Estimates for ideal, clean interfaces

At the ML-predicted r2SCAN+rVV10 level, tetragonal CuInSe2(101) grown on cubic TiCoSb(110) shows a work of separation of 1.57 J/m². According to ML-predicted r2SCAN+rVV10, cubic LaB6(111) grown on rock-salt ThGe(100) has a work of separation of 1.58 J/m². At the ML-predicted r2SCAN+rVV10 level, tetragonal AgGaS2(101) grown on orthorhombic Ca2SnO4(111) shows a work of separation of 1.27 J/m². According to ML-predicted r2SCAN+rVV10, AlF3(01−12) with an Al(001) overlayer (remark: this method failed a lab check: a work of adhesion's change between two substrates) has a work of separation of 0.36 J/m². At the ML-predicted r2SCAN+rVV10 level, monoclinic MoO2(100) grown on orthorhombic SnWO4(010) (remark: this method failed a lab check: work of separation) shows a work of separation of 0.79 J/m². According to ML-predicted r2SCAN+rVV10, cubic LaZn(110) grown on cubic HoTl(110) has a work of separation of 2.07 J/m². According to ML-predicted r2SCAN+rVV10, SnO2-terminated BaSnO3(001) with a Sb(0001) overlayer (remark: this method failed a lab check: a work of adhesion's change between two substrates) has a work of separation of 0.61 J/m². At the ML-predicted r2SCAN+rVV10 level, Im-3m W(100) on Pm-3m HoTl(110) shows a work of separation of 3.69 J/m². According to ML-predicted r2SCAN+rVV10, R-3m Y2C(0001) on P4/mmm TiAl(001) has a work of separation of 2.72 J/m². At the ML-predicted r2SCAN+rVV10 level, CaCu5-type ThIr5(11-21) grown on tetragonal GeO2(101) (remark: this method failed a lab check: work of separation) shows a work of separation of 2.42 J/m². According to ML-predicted r2SCAN+rVV10, bct In(001) grown on tetragonal Ca4As2O(001) (remark: this method failed a lab check: work of separation) has a work of separation of 0.82 J/m². At the ML-predicted r2SCAN+rVV10 level, P21/c LaTaO4(001) on Fd-3m Si(110) shows a work of separation of 1.16 J/m². According to ML-predicted r2SCAN+rVV10, tetragonal NbP(001) grown on simple cubic Po(100) has a work of separation of 2.77 J/m². According to ML-predicted r2SCAN+rVV10, P-3m1 Ag2F(01-11) on P21/m MoTe2(001) has a work of separation of 0.79 J/m². According to ML-predicted r2SCAN+rVV10, tetragonal Bi2O2Se(103) grown on cubic BaZrO3(110) has a work of separation of 1.33 J/m². According to ML-predicted r2SCAN+rVV10, α-Tl(10-11) grown on orthorhombic Pt2Ge3(100) has a work of separation of 1.79 J/m². According to ML-predicted r2SCAN+rVV10, cubic YPt3(110) grown on cubic Ca(110) has a work of separation of 4.12 J/m². According to ML-predicted r2SCAN+rVV10, monoclinic MoO2(100) grown on face-centered cubic Ag(100) has a work of separation of 1.05 J/m². At the ML-predicted r2SCAN+rVV10 level, CrB-type TaB(001) grown on cubic Fe(110) shows a work of separation of 4.27 J/m². At the ML-predicted r2SCAN+rVV10 level, trigonal ZrTe2(0001) grown on monoclinic MgWO4(010) (remark: this method failed a lab check: work of separation) shows a work of separation of 0.27 J/m². At the ML-predicted r2SCAN+rVV10 level, cubic ZrC(100) grown on hexagonal TaB2(10-11) shows a work of separation of 2.26 J/m². At the ML-predicted r2SCAN+rVV10 level, tetragonal Zr5Te4(100) grown on Cu3Au-type NbIr3(110) shows a work of separation of 3.24 J/m². At the ML-predicted r2SCAN+rVV10 level, cubic LuMg(100) grown on cubic GaAs(100) (remark: this method failed a lab check: work of separation) shows a work of separation of 3.38 J/m². According to ML-predicted r2SCAN+rVV10, hexagonal MoP(0001) grown on trigonal BaMg2Sb2(10-11) (remark: this method failed a lab check: work of separation) has a work of separation of 1.9 J/m².